Surrogate-model predictions

At the estimated r²SCAN+rVV10 level, P4/nmm LaOF(101) on Fm-3m Rb2O(111) shows a work of separation of 0.32 J m⁻².

At the estimated r²SCAN+rVV10 level, PbTe(100) grown on PtS(100) shows a work of separation of 1.27 J m⁻².